Machine-learning estimates, not calculations

surrogate HSE06 predicts that a missing oxygen atom beside silver on the magnesium site in MgO (Fm-3m) (remark: shallow levels aren't counted) has a transition level above valence band (+1/0) of 3.06 eV.
estimated HSE06 predicts that interstitial Fe next to interstitial N in monoclinic HfO2 (remark: shallow levels aren't counted) has a transition level above valence band (+4/+3) of 1.31 eV.
estimated HSE06 predicts that Sn on Ga's site next to interstitial Be in wurtzite GaN (P63mc) (remark: shallow levels aren't counted) has a E(+3/+1) − E_VBM of 2.64 eV.
ML-HSE06 predicts that a nearest-neighbor pair of Ti substituting for Al and a Ta_Al substitution in w-AlN (remark: shallow levels aren't counted) has a ε(0/-1) above the valence band maximum of 4.86 eV.
ML-predicted HSE06 predicts that In on Si's site next to Se on N's site in β-Si3N4 (P63/m) (remark: shallow levels aren't counted) has a thermodynamic +1/0 level above the valence band of 0.24 eV.
estimated HSE06 gives a vacancy on the O sublattice and Ca on the Al sublattice on neighbouring sites in θ-Al2O3 (remark: shallow levels aren't counted) a ε(+1/-1) − E_V of 4.06 eV.
ML-predicted HSE06 predicts that the nearest-neighbour pair of substitutional As on the O site and substitutional Fe on the La site in hexagonal La2O3 (remark: shallow levels aren't counted) has a ε(+4/+3) − E_V of 1.71 eV.
surrogate HSE06 gives C on O's site next to Lu on Be's site in wurtzite BeO (remark: shallow levels aren't counted) a E(0/-1) − E_VBM of 4.14 eV.
ML-estimated HSE06 gives an interstitial C atom and the Co_i defect on neighbouring sites in SiGe, ordered as zinc blende (the real alloy is random) (remark: shallow levels aren't counted) a ε(0/-1) above the valence band maximum of 0.65 eV.
ML-estimated HSE06 gives Ge on Si's site next to a vacancy of Si in 3C-SiC (F-43m) (remark: shallow levels aren't counted) a location of ε(+1/0) above the valence band edge of 0.06 eV.
surrogate HSE06 predicts that a nearest-neighbor pair of an extra, interstitial C atom and N at an O site in HfZrO4 (Pc) (an ordered alloy) (remark: shallow levels aren't counted) has a +1/-1 ionization level above the VBM of 3.5 eV.
surrogate HSE06 predicts that the first-neighbour pair formed by an extra Cu atom between lattice sites and one H atom in an interstitial position in C-type Y2O3 (remark: shallow levels aren't counted) has a E(+3/+2) − E_VBM of 1.73 eV.
ML-HSE06 gives a complex of one S atom in place of a host O atom and substitutional Zn on the Si site at nearest-neighbour separation in alpha-quartz SiO2 (P3221) (remark: shallow levels aren't counted) a 0/-1 charge-state transition energy above the VBM of 3.44 eV.
ML-HSE06 gives a nearest-neighbor pair of Sr at a Zr site and Sb at a Zr site in monoclinic ZrO2 (remark: shallow levels aren't counted) a +1/-1 level relative to the VBM of 1.16 eV.
ML-estimated HSE06 gives the C_O-Sc_Ga complex in β-Ga2O3 (remark: shallow levels aren't counted) a ε(-1/-2) − E_V of 3.91 eV.
ML-predicted HSE06 predicts that Ag replacing a Si atom paired with interstitial F in silicon (remark: shallow levels aren't counted) has a transition level above valence band (0/-1) of 0.84 eV.
ML-estimated HSE06 gives the nearest-neighbour pair of the C-on-O substitution and a vacancy left by a missing La atom in rhombohedral LaAlO3 (remark: shallow levels aren't counted) a ε(+3/+1) above the valence band maximum of 2.32 eV.
ML-HSE06 gives one F atom in an interstitial position as a nearest neighbour of C on the As sublattice in zinc-blende GaAs (F-43m) (remark: shallow levels aren't counted) a 0/-2 thermodynamic level (from VBM) of 0.76 eV.
ML-predicted HSE06 predicts that Mg on the Sn sublattice and substitutional Mg on the Sn site on neighbouring sites in rutile SnO2 (P42/mnm) (remark: shallow levels aren't counted) has a transition level above valence band (-3/-4) of 2.66 eV.
surrogate HSE06 gives Mo on Si's site next to W on Si's site in orthorhombic Si2N2O (remark: shallow levels aren't counted) a +1/0 level relative to the VBM of 2.94 eV.
ML-predicted HSE06 gives Mg occupying one Mo site paired with one Cl atom in an interstitial position at nearest-neighbour distance in bulk 2H-MoS2 (remark: shallow levels aren't counted) a ε(0/-1) above the valence band maximum of 0.29 eV.
ML-predicted HSE06 gives the Cd_Te-Mn_i pair in zinc-blende CdTe (F-43m) (remark: shallow levels aren't counted) a +1/0 thermodynamic level (from VBM) of 1.33 eV.
surrogate HSE06 predicts that a Cd atom occupying a W site paired with an extra, interstitial Ni atom in 2H-WSe2 (P63/mmc) (remark: shallow levels aren't counted) has a E(0/-1) − E_VBM of 0.47 eV.
estimated HSE06 predicts that Mg in place of one Ge atom next to a Ni_i interstitial in quartz-type GeO2 (remark: shallow levels aren't counted) has a transition level above valence band (+1/0) of 1.74 eV.